ML estimates (not calculations).

## single-layer Sb2Te3/Td-MoTe2 interface
ML-r2SCAN+rVV10 results
Wad (unrelaxed): 0.27 J m⁻²

## single-layer ZrNCl/ZrSiTe interface
ML-r2SCAN+rVV10 results
Wad (unrelaxed): 0.22 J m⁻²

## single-layer ZrNCl/Re(0001) interface
ML-r2SCAN+rVV10 results
Wad (unrelaxed): 0.45 J m⁻²

## single-layer ZrS2/ZrSiSe interface
ML-r2SCAN+rVV10 results
Wad (unrelaxed): 0.26 J m⁻²